ML-r²SCAN predicts that K3AsO4 (P63) has a shear elastic modulus of 16.1 GPa.
ML-r²SCAN predicts that Nb4Ru5Al (P4/mmm) has a shear elastic modulus of 78 GPa.
ML-r²SCAN gives ordered Ta0.5Nb0.5Sb2 (Cm) a shear elastic modulus of 75 GPa.
ML-r²SCAN gives Tb2Fe6ZnMg8Si (Cmmm) a shear elastic modulus of 40.6 GPa.
ML-r²SCAN gives Mg3TiCu7NO6 (P41) a shear elastic modulus of 51 GPa.
ML-r²SCAN gives YbHCl (P4/nmm) a shear elastic modulus of 32.1 GPa.
ML-r²SCAN predicts that Sc3MgGa (Cmcm) has a shear elastic modulus of 41.5 GPa.
ML-r²SCAN predicts that CaLaPd2 (Amm2) has a shear elastic modulus of 21.5 GPa.